Machine-learned estimates follow: all values approximate what the named method would give, and none is a calculation or measurement. Some random noise has been added.

The association energy (energy released on pairing, with all species neutral) obtained with ML-HSE06 for the nearest-neighbour pair of a single Cr atom replacing La and a single vanadium interstitial in LaAlO3 is 6.0 eV.
Question: For Ga at a site normally held by Ce in the first coordination shell of Li occupying one Ce site in fluorite CeO2, what is the binding energy (drop in energy from two distant neutral defects to one neutral pair) in ML-HSE06? Answer: 0.1 eV.
ML-HSE06 predicts the neutral binding energy (referenced to the two isolated neutral defects, positive if pairing is favoured) for ZnSe (F-43m) with one S atom in place of a host Se atom sitting right next to Mn on the Zn sublattice to be 0.9 eV.
For reference, the ML-HSE06 pair binding energy (energy of the isolated neutral defects minus that of the neutral pair) for a single Nb atom replacing B next to Ru at a site normally held by B in BAs is 1.06 eV.
In this work, the pair dissociation energy (energy needed to split the neutral pair into isolated neutral defects) for the H-on-O substitution paired with the Pd_La substitutional defect at nearest-neighbour distance in La2O3 (P-3m1) at the ML-HSE06 level is 1.0 eV.
Turning to H at a site normally held by O and the Cu-on-N substitution on neighbouring sites in Si2N2O (Cmc21), the ML-HSE06 neutral complex binding energy amounts to 0.8 eV.
Using ML-HSE06, we find that the pair binding strength (energy by which the neutral pair lies below its separate neutral constituents) for the Pd_i defect next to one Cu atom in place of a host Si atom in 4H-SiC is about 4.5 eV.
Estimated binding energy (neutral pair relative to its separate neutral parts, positive if bound) for one Cr atom in an interstitial position next to an interstitial Cr atom in θ-Al2O3 (ML-HSE06): about 2.5 eV.
Modelling a defect pair in bixbyite Sc2O3 with interstitial W next to Ag at an interstitial site with ML-HSE06, one finds that the neutral-state binding energy is -0.2 eV.
The ML-HSE06 prediction for the pair binding energy (energy of the isolated neutral defects minus that of the neutral pair) of N substituting for Te next to Ni at an interstitial site in zinc-blende CdTe is about 1.8 eV.
This section concerns a defect pair in wurtzite BeO with Fe at a site normally held by Be next to substitutional Cl on the O site, whose pair binding energy (energy of the isolated neutral defects minus that of the neutral pair) in ML-HSE06 is 1.9 eV.
The ML-HSE06 defect binding energy (pair and separate parts all uncharged, positive means bound) for a single N atom replacing O and one N atom in place of a host O atom in adjacent positions in the hafnon, HfSiO4 lattice is -0.3 eV.
What does ML-HSE06 give for the pairwise binding energy of a single Fe atom replacing W and substitutional Cl on the Se site side by side in bulk 2H-WSe2 (remark: all defects neutral)? 1.82 eV.
Method: ML-HSE06; property: binding energy (energy released when two neutral defects form a neutral pair); structure: an adsorbed Ag atom trapped at a single W vacancy in monolayer WSe2; value: 2.87 eV.
For the first-neighbour pair formed by a single Sn atom replacing In and Cl at a site normally held by As in InGaAs2 (remark: all defects neutral), the defect-pair binding energy expected from ML-HSE06 is 0.2 eV.
In this work, the pair dissociation energy (energy needed to split the neutral pair into isolated neutral defects) for SrTiO3 (I4/mcm) with the Fe interstitial sitting right next to In substituting for Ti at the ML-HSE06 level is about 3.5 eV.
Note on an adsorbed O atom as a nearest neighbour of one Cu atom adsorbed on the sheet in monolayer MoS2: neutral binding energy (referenced to the two isolated neutral defects, positive if pairing is favoured) with ML-HSE06 is 1.8 eV.
